Nb3USe6 [No. 182] by ML-r²SCAN => Debye temperature θ_D 306 K
Cs6Ce9Hf4Zn3N4O38 [Pm] by ML-r²SCAN => separation of the two highest valence bands in the VBM spin channel 0.04 eV